Q: What does ML-r2SCAN on a learned potential's paths give for Na vacancy hopping in Pd3Na7I2ClO8 (Cmm2) (ion charge: 3, path: the easiest)?
A: The E_m is 0.5 eV.

Task: estimate the ML-r2SCAN result for neutral V_{Se} in Ga2InCa4As3Se6 (Cc) (in the selenium-rich limit).
Answer: energy of formation 2.6 eV

Task: estimate the ML-HSE06 result for amorphous Al72La28 oxynitride with 22% N (remark: a learned potential made the glass).
Answer: predicted E_g including tail states 4.0 eV

Task: estimate the ML-r2SCAN+rVV10 result for amorphous Hf72Sr22Ti6 oxide (remark: a learned potential made the glass).
Answer: modulus of elasticity in tension 116 GPa

Task: estimate the ML-r2SCAN+rVV10 result for melt-quenched amorphous In27As6Sb15Se52 (at.%) (remark: a learned potential made the glass).
Answer: formation energy -0.4 eV per atom

Q: What does ML-DD-RSH-CAM give for Se_{Bi} in CuBiS2 (P21/m) (remark: further charges may be stable)?
A: The trap level E_t − E_v (+/0) is 0.7 eV.

Task: estimate the ML-r2SCAN+rVV10 result for the Bi2Se3 monolayer/Tl(0001) interface.
Answer: unrelaxed W_sep 0.5 J m⁻²

Q: What does ML-r2SCAN+rVV10 give for Bi4Ho2Y3Na9Se18 (C2/m)?
A: The valence-band hole effective mass is 0.8 m_e.

Task: estimate the ML model of a dielectric-dependent hybrid + spin-orbit coupling result for the interface of Ba0.5Pb0.5ZrO3 with SrZrO3 (substrate: GdScO3(001)) (remark: this method failed a lab check).
Answer: conduction-band edge of SrZrO3 above that of Ba0.5Pb0.5ZrO3 0.8 eV

Task: estimate the ML-r2SCAN with HSE06 band edges result for H_{i} in Cu4TiScB2Se8 (P21) (under the most favorable growth conditions for the defect) (remark: further charges may be stable).
Answer: defect formation energy at mid-gap 1.2 eV

Task: estimate the ML-r2SCAN result for ZnAu3 (Cmmm).
Answer: ħω_p 8.0 eV

Task: estimate the ML-r2SCAN+rVV10 result for ReHfCsN4 (P63).
Answer: predicted electronic band gap 2.3 eV

Task: estimate the ML-r2SCAN+rVV10 result for a stack of two TaFeSe3 monolayers (remark: this method failed a lab check).
Answer: reversible work of separation per unit interface area 0.31 J m⁻²

Q: What does ML-r2SCAN+rVV10 give for NpPbAg2Cl8 (P-1)?
A: The electron effective mass is 25 m_e.

Q: What does ML-r2SCAN give for AuPtPd2 (Fm-3m)?
A: The bulk elastic modulus is 196 GPa.

Q: What does ML-r2SCAN give for an isolated Nb impurity in fcc Ag?
A: The heat of solution with respect to the pure elemental solute is 1.8 eV.